# Values estimated by a neural network for real and hypothetical materials

[ML-HSE06, on the structure from r2SCAN+U] W5Na7O16 (P1, #1): high-frequency dielectric constant ε∞ = 4.8
[ML-r²SCAN] Sr2(SiN2)F2 (P-3m1): high-frequency dielectric constant ε∞ = 3.4
[ML-r²SCAN] silicon diarsenide (SiAs2) (Pbam, #55): high-frequency dielectric constant ε∞ (r2SCAN) = 10
[ML-HSE06, on the structure from r2SCAN+U] K4Mn3FeB4O12 (P1, #1): high-frequency dielectric constant ε∞ = 2.7
[ML-r2SCAN and r2SCAN+rVV10] rubidium hexachloropalladate (Rb2PdCl6) (Fm-3m, #225): high-frequency dielectric constant ε∞ = 3.7
[ML-r2SCAN and r2SCAN+rVV10] potassium bismuth sulfide (KBiS2) (R-3m, #166): high-frequency dielectric constant ε∞ = 7.0
[ML-r2SCAN and HSE06] Mg2Na7RbO6 (R3m, #160): high-frequency dielectric constant ε∞ = 2.7
[ML-HSE] Rb3NiO2 (P42/mnm): high-frequency dielectric constant ε∞ = 3.1
[ML-HSE] K2NaGaF6 (Fm-3m): high-frequency dielectric constant ε∞ = 2.0
[ML-r2SCAN and r2SCAN+rVV10] Ga8Te9Au6Se2S5 (P-1, #2): high-frequency dielectric constant ε∞ = 9
[ML-HSE] V2YbRb3O8 (P-3m1, #164): high-frequency dielectric constant ε∞ = 3.0
[ML-HSE] CsFrBr2ClF (R3m, #160): high-frequency dielectric constant ε∞ = 2.8
[ML-r²SCAN] Lu3BrCl2O3 (P4/nmm): high-frequency dielectric constant ε∞ = 3.9
[ML-r2SCAN+U and HSE06] Mn2P2PbO10 (C2/c, #15): high-frequency dielectric constant ε∞ = 4.1
[ML-r²SCAN] Be2BAsSeS (P3m1, #156): high-frequency dielectric constant ε∞ (r2SCAN) = 6.7
[ML-r²SCAN] barium selenite (BaSeO3) (Cc, #9): high-frequency dielectric constant ε∞ (r2SCAN) = 3.3